Predictions of a model fitted to DFT for materials that may not exist (not simulated directly).

Formula  Space group  Case  Method  Remark  Result
H in Cu at 900 K  -  -  ML-r²SCAN  -  free energy of segregation to grain boundaries -0.19 eV
CaMgAl4C4  P-3m1  -  ML-r2SCAN, without spin-orbit coupling, over all directions  -  electron effective mass 0.45 electron masses
β-Al₀.₂₅In₀.₂₅Ga₁.₅O₃/β-Al₁.₅In₀.₅O₃ heterojunction on β-Al₀.₂₅Ga₁.₇₅O₃(010)  -  -  an ML model of a dielectric-dependent hybrid + SOC  this method failed a lab check  electron barrier from the first layer into the second 0.81 eV
Ca₂N contact on Si(100), with Mg segregated at the interface  -  -  ML-r2SCAN with HSE06 band edges  this method failed a lab check  electron barrier 0.45 eV
AgSrAlOSe2  C2221  -  ML-r²SCAN  -  bulk modulus 57 GPa
barite-type BeSrF₄  -  -  ML-r²SCAN  -  electronic permittivity 2.09
orthorhombic SbAsWO₆  Cmmm, orthorhombic  calculated at 300 K  ML-r²SCAN  -  isotopically pure lattice thermal conductivity 3.8 W/(m K)
(0001) rhombohedral PrNaTe₂ surface  R3̄m, rhombohedral  -  an ML model of the study of adsorption in HSE06 (starting from r2SCAN's structures)  -  adsorption energy of H by HSE06 1.58 eV
cubic Rh₂CaSi₂  Fm3̄m, cubic  -  ML-r²SCAN  without LO-TO splitting  highest zone-center phonon 368 cm⁻¹
NaGaSnP2  R3m  Ga and Sn on each other's sites, charge: 0  ML-r2SCAN+rVV10  -  energy to exchange two nearby atoms 0.81 eV
hexagonal NdGa₂(101̄1) grown on hexagonal GaN(112̄0)  -  -  ML-r2SCAN+rVV10  this method failed a lab check  work of separation 1.80 J/m²
β-AlIn0.25Ga0.75O3/β-Al1.25In0.5Ga0.25O3 on β-Al0.25Ga1.75O3(010)  -  -  an ML model of a dielectric-dependent hybrid + SOC  this method failed a lab check  hole barrier from the first layer into the second 0.06 eV